Neural-network predictions (not calculations).

Within ML-r2SCAN meta-GGA, Hf3S in Cmcm, no. 63 is found to have a modulus of rigidity (G) of 70 GPa.

Within ML-r2SCAN with HSE06's shift, amorphous 73.4SrO–26.6B2O3 (mol%) (remark: a learned potential made the glass; this method failed a lab check) is found to have an estimated Eg (Tauc) of 5.4 eV.

Mg6Sc5N9 in R-3m, no. 166 was studied in ML-DFT-LDA, where its formation enthalpy equals -1.6 eV per atom.

Ba2CaP2 in Pnma, no. 62 was studied in ML-r2SCAN+rVV10, where its modulus of rigidity (G) equals 16 GPa.

The (001) surface of SrPbHgO2Cl2 in Cm (from the bulk band edges) was studied in ML-HSE06 hybrid DFT, where its valence band maximum below the vacuum level equals 6.8 eV.

SrMg8Zn4F3 in P2_13, no. 198 was studied in ML-PBEsol with spin–orbit coupling, where its electron-phonon resistivity at 300 K equals 35 μΩ-cm.

Within ML-r2SCAN meta-GGA, In5Os(BO3)6 in P-1, no. 2 (T = 300 K) is found to have a monoisotopic lattice thermal conductivity of 9 W m⁻¹ K⁻¹.

The point defect F_i in B6C2F12 in R-3, no. 148 (in the growth limit that most favours this defect) was studied in ML-r2SCAN with HSE06 band edges (remark: further charges may be stable), where its ΔHf (EF = E_VBM + Eg/2) equals 1.0 eV.